Estimates for ideal, clean interfaces

crystal; theory; remark; work per unit area to separate the interface into two free surfaces [J/m^2]
trigonal Ti6O(0001) deposited on hexagonal Ti2GaN(0001); ML-r2SCAN+rVV10; -; 4.76
P-4m2 CdZnTe2(100) [zincblende (110)] on F-43m Li2AgSb(100); ML-r2SCAN+rVV10; -; 0.7
cubic Ir(100) deposited on cubic Na(110); ML-r2SCAN+rVV10; -; 1.98
cubic Ca(111) deposited on tetragonal AlInP2(100) [zincblende (110)]; ML-r2SCAN+rVV10; this method failed a lab check: work of separation; 1.84
Pnma Nb2C(100) on I-42d AgGaTe2(101); ML-r2SCAN+rVV10; this method failed a lab check: work of separation; 2.28
P63/mmc WSe2(0001) on P-3m1 TiS2(0001); ML-r2SCAN+rVV10; -; 0.39
cubic ZrIr3(111) deposited on tetragonal Zr2Si(001); ML-r2SCAN+rVV10; -; 4.72
tetragonal AgGaSe2(101) deposited on tetragonal KGa3(112); ML-r2SCAN+rVV10; -; 0.83
cubic Ir(100) deposited on orthorhombic Cu3Sn(100); ML-r2SCAN+rVV10; -; 4.18
tetragonal Hf3Si2(100) deposited on orthorhombic Mg2PN3(100); ML-r2SCAN+rVV10; this method failed a lab check: work of separation; 1.8
rhombohedral MgB9N(0001) deposited on cubic Be2C(111); ML-r2SCAN+rVV10; -; 0.78
P4/mmm NbIr(110) on Pnma CaZrO3(100); ML-r2SCAN+rVV10; this method failed a lab check: work of separation; 2.07
cubic CuAu3(111) deposited on cubic LaB6(111); ML-r2SCAN+rVV10; -; 2.04
tetragonal Nb3B2(110) deposited on orthorhombic ZrO2(110); ML-r2SCAN+rVV10; this method failed a lab check: work of separation; 2.29
hexagonal Lu(10-11) deposited on orthorhombic Ta5B6(010); ML-r2SCAN+rVV10; -; 4.36
tetragonal Nb3Si2(100) deposited on cubic Ca3SnO(110); ML-r2SCAN+rVV10; this method failed a lab check: work of separation; 1.88